* N10H11IO2 (No. 2): ML-r2SCAN+rVV10 hole effective mass m_p* 8.5 m_e
* Ba6Ca2MgGe3N10 (P-1): an ML model of a calculation of effective masses (r2SCAN on HSE06's structure, without spin-orbit coupling) direction-averaged hole mass 2.85 m_e